Estimates from a network trained on simulations for real and hypothetical materials.

Task: estimate the ML-r²SCAN result for Y2Pd4SbCu3 [P-4m2].
Answer: states at the Fermi level 0.397 per eV per atom

Q: What does ML-r²SCAN give for Ti2Co2Ni2ZnIn [P-4m2]?
A: The states at the Fermi level is 0.373 per eV per atom.

Task: estimate the ML-r²SCAN result for Ca$_{4}$Al$_{2}$In$_{2}$Cu$_{15}$Rh [C222, no. 21].
Answer: states at the Fermi level 0.395 per eV per atom

Task: estimate the ML-r²SCAN result for HfMg$_{3}$In$_{28}$ [Fm-3m, no. 225].
Answer: states at the Fermi level 0.437 per eV per atom

Q: What does ML-r²SCAN give for YSc7B32W24 [Pmm2]?
A: The states at the Fermi level is 0.250 per eV per atom.

Q: What does ML-r²SCAN give for ScMn$_{2}$ [P6$_{3}$/mmc, no. 194]?
A: The states at the Fermi level is 0.664 per eV per atom.

Q: What does ML-r²SCAN give for ZrMg4 [Imma]?
A: The states at the Fermi level is 0.543 per eV per atom.

Task: estimate the ML-r²SCAN result for Hf$_{4}$Ir$_{7}$Si$_{6}$ [Im-3m, no. 229].
Answer: states at the Fermi level 0.215 per eV per atom

Q: What does ML-r²SCAN give for Ho$_{4}$Zn$_{4}$FeNi$_{2}$Pd [P1, no. 1]?
A: The states at the Fermi level is 0.631 per eV per atom.

Q: What does ML-r²SCAN give for ScNb2Al4 [C2/c]?
A: The states at the Fermi level is 0.467 per eV per atom.

Q: What does ML-r²SCAN give for Ba$_{2}$Ca$_{3}$Ag$_{4}$ [R-3m, no. 166]?
A: The states at the Fermi level is 0.77 per eV per atom.

Task: estimate the ML-r²SCAN+rVV10 result for Ba$_{3}$NaCu$_{4}$Rh$_{2}$ [P-43n, no. 218].
Answer: states at the Fermi level 0.455 per eV per atom

Q: What does ML-r²SCAN give for ICu$_{4}$Si$_{2}$ [R-3m, no. 166]?
A: The states at the Fermi level is 0.297 per eV per atom.

Q: What does ML-r²SCAN give for BaHg2Fe [Cmcm]?
A: The states at the Fermi level is 0.598 per eV per atom.

Q: What does ML-r²SCAN give for CuRuTe$_{4}$ [P2$_{1}$/c, no. 14]?
A: The states at the Fermi level is 0.545 per eV per atom.

Task: estimate the ML-r²SCAN result for Ca$_{2}$Zn$_{16}$SnPtRh$_{3}$ [I-4m2, no. 119].
Answer: states at the Fermi level 0.372 per eV per atom

Q: What does ML-r²SCAN+rVV10 give for Ti2PSe6 [C2/m]?
A: The states at the Fermi level is 0.297 per eV per atom.

Task: estimate the ML-r²SCAN result for Y$_{2}$Pd$_{14}$B [P4$_{2}$/mnm, no. 136].
Answer: states at the Fermi level 0.599 per eV per atom

Task: estimate the ML-r²SCAN result for La$_{18}$Ca$_{28}$In$_{3}$ [I4/mmm, no. 139].
Answer: states at the Fermi level 0.75 per eV per atom

Task: estimate the ML-r²SCAN result for Zn$_{3}$HfPt$_{2}$ [Pmc2$_{1}$, no. 26].
Answer: states at the Fermi level 0.374 per eV per atom

Task: estimate the ML-r²SCAN result for Ti$_{2}$In$_{3}$ [P4/m, no. 83].
Answer: states at the Fermi level 0.530 per eV per atom

Task: estimate the ML-r²SCAN result for BaRhPd$_{2}$In$_{4}$ [R-3m, no. 166].
Answer: states at the Fermi level 0.453 per eV per atom

Q: What does ML-r²SCAN give for La$_{2}$Al$_{21}$AgSn$_{4}$B$_{3}$Pd$_{3}$ [P4mm, no. 99]?
A: The states at the Fermi level is 0.228 per eV per atom.

Task: estimate the ML-r²SCAN+rVV10 result for Au4Sb2Te3 [C2/m].
Answer: states at the Fermi level 0.415 per eV per atom